Machine-learning estimates, not calculations

Q: What does surrogate r2SCAN+rVV10 give for Pm-3n V3Sn(100) on Pnma Ca2Ge(001) (remark: this method failed a lab check: work of separation)?
A: The ideal work of separation (W_sep) is 1.87 J/m2.

Q: What does surrogate r2SCAN+rVV10 give for cubic GaP(110) covered by cubic Rb2S(110)?
A: The ideal work of separation (W_sep) is 0.71 J/m2.